Estimated by a model fitted to DFT

| Crystal | Functional | Work of interfacial separation [J/m2] |
|---|---|---|
| Fm-3m SnTe(111) on Cmc21 Ag5SbS4(010) | ML-predicted r²SCAN+rVV10 | 0.44 |